{"formula": "TiMnCa2Si2O10", "sg": "P-1, No. 2", "xc": "ML-r2SCAN meta-GGA", "absolute infrared intensity of the most intense band [km/mol]": 3314}
{"formula": "Ag2Sc2BaSe5", "sg": "P-1, No. 2", "xc": "ML-r²SCAN and HSE06", "absolute infrared intensity of the most intense band [km/mol]": 746}